Surrogate-model predictions for materials that may not exist (not first-principles results)

* Nb9SiAsO27 in No. 14: ML-r2SCAN bulk modulus (K) 135 GPa
* BaAl5V5Cr4Cu in No. 6: ML-r2SCAN bulk modulus (K) 71 GPa
* ordered Ga0.75In0.25Ru in No. 166: ML-r2SCAN bulk modulus (K) 211 GPa
* Ca3GaCo8 in No. 160: ML-r2SCAN bulk modulus (K) 98 GPa
* LiCrN2 in No. 160: ML-r2SCAN bulk modulus (K) 117 GPa
* MnBi2S4 in No. 227: ML-r2SCAN bulk modulus (K) 61 GPa
* La2NiV7 in No. 109: ML-r2SCAN bulk modulus (K) 85 GPa
* Na4MoSe4O16 in No. 42: ML-r2SCAN bulk modulus (K) 33 GPa
* Ba3Zr2Zn3 in Immm: ML-r2SCAN bulk modulus (K) 31 GPa
* Sc2Mg3Co in No. 166: ML-r2SCAN bulk modulus (K) 54 GPa
* Mn2Pd9Zn in No. 20: ML-r2SCAN bulk modulus (K) 164 GPa
* Mg2SbSe3F in No. 164: ML-r2SCAN+rVV10 bulk modulus (K) 53 GPa
* Nb3C in No. 166: ML-r2SCAN bulk modulus (K) 204 GPa
* Zr4GeGaN2 in P-6m2: ML-r2SCAN bulk modulus (K) 158 GPa
* Y2TaNbCoO5 in No. 10: ML-r2SCAN bulk modulus (K) 174 GPa
* KNb3Se3 in No. 176: ML-r2SCAN bulk modulus (K) 40 GPa